Estimates, from a fitted model

# ML-estimated fundamental band gap [electronvolts]
Ba0.05Pb0.95Se | 0.29
Sn3As2S8 | 1.9
YFeSeO2 | 1.2
F2Mn0.9Pt0.1 | 6.9
CuGa0.91Cr0.09O2 | 2.7
KNaFeF4 | 4.4
Ba3Ga2F2O5 (No. 19) | 4.9
FeCS0.95O0.05NCl | 2.8